# Estimates from a network trained on simulations

Calculations on Ca3Ga4In2 (C2/m) with ML-r2SCAN meta-GGA yield a reflectance at 633 nm of 59 %. Calculations on Mn6Ni4Mo5 (I4/mmm) with ML-r2SCAN meta-GGA yield a reflectance at 633 nm of 60 %. Calculations on LaCoCr6 (P4/mmm) with ML-r2SCAN meta-GGA yield a reflectance at 633 nm of 53 %. Calculations on Ca2CuGe (P21/m) with ML-r2SCAN meta-GGA yield a reflectance at 633 nm of 52 %. Calculations on Ca3Sc4Fe6Si11Ru3 (I4mm) with ML-r2SCAN meta-GGA yield a reflectance at 633 nm of 49 %. With ML-r2SCAN meta-GGA, we obtain for LaAl14Co6BIr4 (R-3m) a reflectance at 633 nm of 50 %. With ML-r2SCAN meta-GGA, we obtain for Pd6Au5Ga (Immm) a reflectance at 633 nm of 63 %. Calculations on La2Cu2Zn (Cmmm) with ML-r2SCAN meta-GGA yield a reflectance at 633 nm of 65 %. Calculations on ScNi6B4Pd10 (Pmmn) with ML-r2SCAN meta-GGA yield a reflectance at 633 nm of 60 %. Calculations on Nd2Nb3Si4 (Pnma) with ML-r2SCAN meta-GGA yield a reflectance at 633 nm of 50 %. Calculations on Mg4Au2Ga (R-3m) with ML-r2SCAN meta-GGA yield a reflectance at 633 nm of 76 %. Calculations on Mn4Te5Po (C2/m) with ML-r2SCAN+rVV10 yield a reflectance at 633 nm of 45 %.